Rough figures, taken from calculations and perturbed at random

[approximate HSE] monoclinic HfO2, Y replacing Hf neighboring a vacancy on the O sublattice (remark: at or just beyond a band edge in HSE06): E(3-/2-) - E_VBM = 5.25 eV
[approximate r²SCAN] garnet Al5O12Y3 (Ia-3d, No. 230), interstitial Br diffusion, charge state -1 (remark: In r2SCAN a form with the displaced host atom further from the guest, or the host further rearranged, lies up to 0.9 eV below the lowest compact form): migration barrier in all three dimensions = 1 eV
[approximate r²SCAN] ordered ferroelectric Hf0.5Zr0.5O2 (Pc, No. 7), interstitial Sb diffusion, charge state +5 (remark: The r2SCAN search in the smaller supercell gave a path whose top lies 0.3 eV above this path's highest saddle in that same cell; In r2SCAN the search met a form with two or more host atoms on other elements' sites, 2.4 eV under the path's top): ΔEm for migration in the (0 1 0) plane = 2.93 eV
[approximate HSE] c-Si, In–vacancy pair: E(2-/-) - E_VBM = 0.99 eV
[approximate HSE] monoclinic ZrO2 (P21/c), Hf on Zr's site next to interstitial F (remark: Hf_Zr–F_i can rearrange into a lower defect; the host may rearrange around F_i(0); F_i can rearrange into a lower defect): binding energy Eb for Hf_Zr^{0} + F_i^{0} -> (Hf_Zr–F_i)^{0} (energy cost of separating the pair) = 0.1 eV
[approximate HSE] ZB AsGa, Mg replacing Ga neighboring Si replacing As: binding energy Eb for Mg_Ga^{-} + Si_As^{-} + 2 h⁺ -> (Mg_Ga–Si_As)^{0} (energy cost of separating the pair) = 0.11 eV
[approximate HSE] α-quartz SiO2 (P3221), F on O's site next to Mg on Si's site: binding energy Eb for F_O^{+} + Mg_Si^{2-} -> (F_O–Mg_Si)^{-} (energy cost of separating the pair) = 4.31 eV
[approximate r²SCAN] fcc Ag (Fm-3m, No. 225), interstitial N diffusion: migration barrier in all three dimensions = 0.56 eV
[approximate r²SCAN] α-quartz GeO2 (P3121, No. 152), interstitial C diffusion, charge state 0: migration energy (Em) parallel to [0 0 1] = 2.46 eV
[approximate HSE] ZrSiO4 (I41/amd), F on O's site next to a vacancy of Zr: E(3-/-) - E_VBM = 1.56 eV
[approximate HSE] tetragonal rutile O2Sn, Ga replacing Sn neighboring N replacing O (remark: Ga_Sn–N_O(+4) may not be converged; Ga_Sn–N_O(+3) has rearranged away from the named sites): E(3+/4+) - E_VBM = 0.84 eV
[approximate HSE] 4H-CSi, O replacing C neighboring interstitial N (remark: O_C–N_i(0) can rearrange into a lower defect; O_C–N_i can rearrange into a lower defect; N_i can rearrange into a lower defect): binding energy Eb for O_C^{+} + N_i^{-} -> (O_C–N_i)^{0} (energy cost of separating the pair) = 2.81 eV